Approximate values from a learned model for known or invented materials.

crystal  method  remark  Young's modulus [GPa]
amorphous Al<sub>26</sub>La<sub>9.7</sub>Nb<sub>3.1</sub>O<sub>61.2</sub>  ML-r2SCAN+rVV10  a learned potential made the glass  111
amorphous Si<sub>14.3</sub>P<sub>11.6</sub>Sr<sub>8.2</sub>O<sub>65.9</sub>  ML-r2SCAN+rVV10  a learned potential made the glass  51.6